Approximate values from a learned model for possibly hypothetical materials (not calculations):

non-crystalline Si0.39Sr0.33Y0.28O1.057N0.316 by ML-HSE06 hybrid DFT (remark: a learned potential made the glass) → estimated energy gap including band tails 3.92 eV
non-crystalline Si0.76Al0.24O0.734N0.764 by ML-r2SCAN+rVV10 (remark: a learned potential made the glass) → material density 2.86 g/cc
MoO2(10-1) (P2_1/c)/InGaSb2(100) (P-4m2) [zincblende (110)] junction by ML-r2SCAN+rVV10 (remark: this method failed a lab check) → work of separation W_sep 0.65 J/m2
orthorhombic Ca2MgAl4ZnGa4 in Ima2 by ML-r2SCAN meta-GGA → bulk modulus 62 GPa